* Al2Ni2O7(0 1 0) slab (#12): ML-GGA-PBEsol surface energy σ 1.07 J m-2